Estimated by a model fitted to DFT

Compound, Method, Ideal work of separation (W_sep) [J m⁻²]
I41/amd TbPO4(110) on Imm2 SrSi6N8(100), surrogate r2SCAN+rVV10, 1.6
Ti₂AlN (0001) [P6₃/mmc] on a Ru₄Si₃ (001) [Pnma] substrate, surrogate r2SCAN+rVV10, 5.1